| compound | space group | system | theory | remark | result |
|---|---|---|---|---|---|
| Y3Pt3Sn4 | P4/m | Sn and Y on each other's sites, charge: 0 | ML-r2SCAN | - | formation energy of a close antisite pair 2.24 eV |
| amorphous Sn53Zr34In7Ga6 oxide | - | - | ML-r²SCAN+rVV10 | a learned potential made the glass | ΔE_f -2.41 eV/atom |
| NaMgPSO₃·9H₂O | P2₁ | (201̄) slab | ML-r2SCAN | - | surface energy 0.31 J m-2 |
| La6Ag5Al | Cmmm | - | ML-r2SCAN | - | Drude plasma frequency 3.08 eV |
| amorphous Si₀.₈Ta₀.₂O₂.₁/GaN | - | - | ML-r²SCAN with hybrid band edges | a learned potential made the glass; this method failed a lab check | conduction band lineup (Si₀.₈Ta₀.₂O₂.₁ measured from GaN) 2.84 eV |
| TlRhGeSeS3 | R-3 | - | ML-DD-RSH-CAM with spin-orbit coupling | - | predicted electronic band gap 1.79 eV |
| KAg3HfS4 | P-43m | - | ML-r²SCAN+rVV10 | - | G-modulus 9.7 GPa |
| Nb5W2 | R-3m | - | ML-r2SCAN | - | predicted electronic band gap 0.00 eV |
| PdPt₄Au | C2/m | (001) slab | ML-RPBE | - | RPBE-calculated adsorption energy E_ads for CH₃ 1.10 eV |
| Re₄PTe₈Br₂ | P1̄ | - | ML-r²SCAN+rVV10 | - | predicted electronic band gap 0.88 eV |
| TaSb₂(101̄)/monoclinic ZrO₂(110) stack | - | - | ML-r²SCAN+rVV10 with HSE06 band edges | this method failed a lab check | n-SBH 2.02 eV |
| amorphous Te72Ba17Ti11 oxide | - | - | ML-r²SCAN+rVV10 | a learned potential made the glass | elastic modulus (E) 41.3 GPa |
| amorphous Si54Ta38C8 oxynitride with 50% N | - | - | ML-r²SCAN+rVV10 | a learned potential made the glass | material density 5.54 g cm⁻³ |
| Ba₂NbRu₂ | Immm | (011) slab | ML-r2SCAN | - | E_vac − E_F 2.08 eV |
| Ti₅Zn₄Al | P4/mmm | - | ML-r2SCAN | - | electrical resistivity at 300 K 26.1 μΩ cm |
| Na₄Se₃ | P2₁/c | (101̄) slab, from the bulk band edges | ML-r²SCAN+rVV10 | - | ionization energy 4.05 eV |
| Zr₃Si₂ on a GaAs(001) substrate | - | - | ML-r²SCAN with HSE06 band edges | this method failed a lab check | n-SBH 0.57 eV |
| Ta₂Si on a CdSe(0001) substrate | - | - | ML-r2SCAN | - | interfacial energy per unit area (γ_int) 0.92 J m-2 |
| CdMnSn₂O₇ | Cmcm | (150) slab, from the bulk band edges | ML-HSE06 | - | ionization energy 7.94 eV |
| junction between CdS₁₋ₓSeₓ (x = 0.8125) and Al₀.₉₃₇₅Ga₀.₀₆₂₅As₀.₉₃₇₅Sb₀.₀₆₂₅, pseudomorphic on InP(001) | - | - | ML-HSE06 + SOC | this method failed a lab check | conduction band lineup (Al₀.₉₃₇₅Ga₀.₀₆₂₅As₀.₉₃₇₅Sb₀.₀₆₂₅ measured from CdS₀.₁₈₇₅Se₀.₈₁₂₅) 0.85 eV |
| Pm-3m TmTl(110) on P4/nmm NaMgAs(001) | - | - | ML-r²SCAN+rVV10 with HSE06 band edges | this method failed a lab check; 4f levels left out | n-SBH 0.34 eV |
| a-Nb₄₂Te₃₈As₂₀ | - | - | ML-r²SCAN+rVV10 | a learned potential made the glass | ΔE_f -0.31 eV/atom |
| P4/mmm TiAl(101) on Fdd2 Sr3As4(010) | - | - | ML-r²SCAN+rVV10 | this method failed a lab check | ideal work of separation (W_sep) 1.63 J m-2 |
| a-CaO–Al₂O₃–SiO₂ (45.2 mol% CaO, 19 mol% Al₂O₃, 35.7 mol% SiO₂) | - | - | ML-r²SCAN+rVV10 | a learned potential made the glass | material density 2.82 g cm⁻³ |